Machine-learning estimates, not calculations

ML-predicted HSE gives Sn on Si's site next to Te on C's site in 4H-SiC (P63mc) an E_b (neutral pair from neutral constituents, positive if bound) of -0.12 eV.
ML-predicted HSE gives Be in an interstitial position adjacent to Se substituting for As in zincblende gallium arsenide (F-43m, #216) an E_b (Fermi energy at the valence band edge, positive if bound) of -0.87 eV.
ML-HSE gives Sc on Hf's site next to interstitial Cr in monoclinic HfO2 (P21/c) an E_b ((Sc_Hf-Cr_i)^-2 from Sc_Hf^-1 + Cr_i^-1, positive if bound) of -0.01 eV.
estimated HSE predicts that I substituting for N adjacent to C substituting for N in hexagonal boron nitride has an E_b ((C_N-I_N)^-1 from C_N^-1 + I_N^0, positive if bound) of 0.57 eV.
estimated HSE gives Ni in an interstitial position adjacent to S on a lattice site in diamond cubic silicon an E_b (neutral pair from neutral constituents, positive if bound) of 0.43 eV.
ML-HSE gives Mn in an interstitial position adjacent to Nb substituting for Al in theta-alumina (remark: shallow levels aren't counted) a (+1/0) thermodynamic transition level above the valence band edge of 4.48 eV.
surrogate HSE gives In substituting for Ge adjacent to As substituting for Ge in rutile germanium dioxide (P4_2/mnm, #136) an E_b ((As_Ge-In_Ge)^+1 from As_Ge^+1 + In_Ge^0, positive if bound) of 0.29 eV.
ML-predicted HSE gives Ba on Mg's site next to Na on Mg's site in MgO (Fm-3m) (remark: shallow levels aren't counted) a (0/-1) thermodynamic transition level above the valence band edge of 1.06 eV.
estimated HSE predicts that Zr substituting for Zn adjacent to Fe substituting for Ga in IGZO (P2/m, #10) (an ordered alloy) (remark: shallow levels aren't counted) has a (+2/+1) thermodynamic transition level above the valence band edge of 1.94 eV.
ML-HSE predicts that Cr diffusing interstitially in orthorhombic disilicon dinitride oxide (charge state +3) has a migration barrier of 0.74 eV.
surrogate r²SCAN gives Ag migration by the interstitial mechanism in C (Fd-3m) (diamond-cubic, charge -1) a migration barrier of 5.06 eV.
ML-r²SCAN gives Sn diffusing interstitially in rhombohedral lanthanum aluminate (charge state 0) a migration barrier of 1.05 eV.
ML-predicted HSE predicts that Si substituting for In adjacent to Ag substituting for In in cubic indium oxide (remark: shallow levels aren't counted) has a (0/-1) thermodynamic transition level above the valence band edge of 1.3 eV.
surrogate r²SCAN predicts that V_Cd-mediated Sr_Cd diffusion in zincblende cadmium telluride (charge state -2) has a migration barrier of 1.46 eV.
ML-estimated HSE gives Mn substituting for Ga adjacent to K substituting for Ga in β-gallium oxide (remark: shallow levels aren't counted) a (0/-1) thermodynamic transition level above the valence band edge of 1.5 eV.
ML-HSE predicts that Zr substituting for Ga adjacent to Cd substituting for Ga in zincblende gallium phosphide has an E_b ((Cd_Ga-Zr_Ga)^0 from Cd_Ga^-1 + Zr_Ga^+1, positive if bound) of 0.44 eV.
ML-predicted HSE gives Sn substituting for La adjacent to Cl substituting for O in hexagonal lanthanum oxide (P-3m1, #164) an E_b (Fermi energy at mid-gap, positive if bound) of 0.67 eV.
surrogate HSE predicts that W on Hf's site next to interstitial Mn in HfZrO4 (Pc) (an ordered alloy) has an E_b ((W_Hf-Mn_i)^+7 from W_Hf^+2 + Mn_i^+5, positive if bound) of -0.9 eV.
ML-HSE gives Cl in an interstitial position adjacent to Ca substituting for Sn in rutile tin dioxide an E_b (neutral pair from neutral constituents, positive if bound) of 3.67 eV.
surrogate HSE gives Se substituting for P adjacent to C substituting for In in zincblende indium phosphide an E_b (neutral pair from neutral constituents, positive if bound) of 1.16 eV.
ML-estimated HSE predicts that Y substituting for Ga adjacent to C substituting for In in CuAu-I ordered InGaAs2 (an ordered alloy) has an E_b (Fermi energy at the valence band edge, positive if bound) of 0.5 eV.
estimated HSE predicts that C on O's site next to interstitial Fe in monoclinic ZrO2 (P21/c) has an E_b ((C_O-Fe_i)^-2 from C_O^-2 + Fe_i^0, positive if bound) of 0.55 eV.
ML-predicted HSE predicts that interstitial Ga adjacent to Y substituting for Ga in wurtzite gallium nitride has an E_b (neutral pair from neutral constituents, positive if bound) of 0.36 eV.
surrogate HSE gives K in an interstitial position adjacent to F substituting for O in alpha-quartz silica (P3_221, #154) an E_b (Fermi energy at the conduction band edge, positive if bound) of 0 eV.